# Machine-learning estimates for possibly hypothetical materials (not first-principles results)

We ran ML-r2SCAN on BaIrO4 [Pbcm] and found that its vibrational Helmholtz free energy at 200 K is 47.3 meV atom⁻¹.

When Rb2PtCl4 [No. 123] is calculated with ML-r²SCAN+rVV10, the vibrational Helmholtz free energy at 200 K is -7.8 meV atom⁻¹.

We ran ML-r2SCAN on Rb9Dy4Ta9B6O42 [Cm] and found that its vibrational Helmholtz free energy at 200 K is 60.1 meV atom⁻¹.

We ran ML-r2SCAN on Ag2CdSiSe4 [No. 121] and found that its vibrational Helmholtz free energy at 200 K is -9.6 meV atom⁻¹.

We ran ML-r²SCAN+rVV10 on MgMnGa4Te8 [R3m] and found that its vibrational Helmholtz free energy at 200 K is -11.1 meV atom⁻¹.

We ran ML-r2SCAN on Ta6Si2O11 [No. 164] and found that its vibrational Helmholtz free energy at 200 K is 63.1 meV atom⁻¹.

When Hf2B3 [No. 63] is calculated with ML-r2SCAN, the vibrational Helmholtz free energy at 200 K is 68.0 meV atom⁻¹.

We ran ML-r2SCAN on Sr7La20Cu7O44 [No. 65] and found that its vibrational Helmholtz free energy at 200 K is 32.0 meV atom⁻¹.

When Na5ReO6 [No. 12] is calculated with ML-r2SCAN, the vibrational Helmholtz free energy at 200 K is 49.7 meV atom⁻¹.

When MnFeTe2O6 [No. 1] is calculated with ML-r²SCAN+U, the vibrational Helmholtz free energy at 200 K is 44.0 meV atom⁻¹.

We ran ML-r2SCAN on HfAs [No. 204] and found that its vibrational Helmholtz free energy at 200 K is 2.8 meV atom⁻¹.

We ran ML-r2SCAN on BiB3O6 [No. 148] and found that its vibrational Helmholtz free energy at 200 K is 100.2 meV atom⁻¹.